formula & space group & system & theory & remark & result \\
\hline
CsRbSiHgTe4 & P2/c, no. 13 & - & ML-r2SCAN+rVV10 & - & K0 15.7 GPa \\
intermetallic Ba3Co2(10-10) slab & R-3, no. 148 & - & ML-r²SCAN & - & electron work function 2.25 eV \\
Au2ZnSiTe4 & I-42m, no. 121 & Al at the Si position & ML-HSE & further charges may be stable & (0/-) acceptor level above the valence band 0.04 eV \\
amorphous SiO2/HfO2 with a mixed-oxide dipole layer (75% Cs, 25% Pm) & - & - & ML-r²SCAN & a learned potential made the glass; this method failed a lab check; the HfO2 is largely crystalline & ΔVth -1.821 V \\